Sr0.5Pb0.5Zr0.75Ti0.25O3/K0.5Ag0.5NbO3 on La0.5Bi0.5LuO3(001)
functional: an ML model of a dielectric-dependent hybrid + SOC
remark: this method failed a lab check
valence band step from K0.5Ag0.5NbO3 to Sr0.5Pb0.5Zr0.75Ti0.25O3: 0.33 eV

silver tantalate/Ba0.5Ca0.5Hf0.75Ge0.25O3 interface on a (001) AgNbO3 substrate
functional: an ML model of a dielectric-dependent hybrid + SOC
remark: this method failed a lab check
valence band step from Ba0.5Ca0.5Hf0.75Ge0.25O3 to AgTaO3: 0.93 eV